Machine-learning estimates, not calculations

We ran ML-estimated HSE06 on the Zn_Si–Cr_i complex in 3C-silicon carbide and found that its binding energy (positive if they attract) (Zn_Si(-1) + Cr_i(+1) → Zn_Si–Cr_i(0)) is 2.78 eV.